Values estimated by a neural network for real and hypothetical materials (not simulated directly):

* BeIn2S4 (P-1): ML-r²SCAN+rVV10 average lattice thermal conductivity κ_L at 300 K without isotope scattering (Boltzmann transport equation, r2SCAN) 4.9 W/(m K)
* FrRb2TlRe4S10 (R3), temperature: 300: ML-r²SCAN+rVV10 average lattice thermal conductivity κ_L at 300 K without isotope scattering (Boltzmann transport equation, r2SCAN) 0.35 W/(m K)
* Cs2MnFe2F10 (P212121), at 300 K: ML-r²SCAN+U isotope-pure lattice thermal conductivity (LTC) 0.85 W/(m K)
* F4GdRb (P4/mmm), T = 300 K: ML-r2SCAN isotope-pure lattice thermal conductivity (LTC) 3.7 W/(m K)
* Be8C8SeTe3 (P1), T = 300 K: ML-r2SCAN isotope-pure lattice thermal conductivity (LTC) 56 W/(m K)
* IMoSe (F-43m), T = 300 K: ML-r²SCAN+rVV10 isotope-pure lattice thermal conductivity (LTC) 4.6 W/(m K)
* Ag3Al3O16W6 (P2_1/m), T = 300 K: ML-r²SCAN+rVV10 isotope-pure lattice thermal conductivity (LTC) 8.6 W/(m K)
* AlLa3N2O3 (Pnma), T = 300 K: ML-r2SCAN isotope-pure lattice thermal conductivity (LTC) 2.98 W/(m K)
* NiInV4S8 (F-43m), at 300 K: ML-r2SCAN isotope-pure lattice thermal conductivity (LTC) 8.6 W/(m K)
* HgP14Rb28Zn7 (R-3), temperature: 300: ML-r2SCAN average lattice thermal conductivity κ_L at 300 K without isotope scattering (Boltzmann transport equation, r2SCAN) 0.40 W/(m K)
* Sr3SnO (R-3m), at 300 K: ML-r2SCAN isotope-pure lattice thermal conductivity (LTC) 2.34 W/(m K)
* KBr (Fm-3m), at 300 K: ML-r²SCAN+rVV10 isotope-pure lattice thermal conductivity (LTC) 3.22 W/(m K)